Surrogate-model predictions for possibly hypothetical materials (not simulated directly):

Q: What does ML-r²SCAN give for Cs2Hf9N12 [C2/m]?
A: The imaginary part of the interband dielectric function at 1.25 eV is 2.04.

Task: estimate the ML-r²SCAN result for Mg2ZrAlB8 [Pm].
Answer: C_abs/V of a small sphere in water (700–1350 nm) 7.22 μm²/μm³

Q: What does ML-r²SCAN give for Ag3Sb6As [Pm]?
A: The cohesive energy E_c is 2.60 eV/atom.

Task: estimate the ML-r2SCAN+rVV10 result for Sr2CdSe3 [Cc].
Answer: zero-point vibrational energy 21.5 meV per atom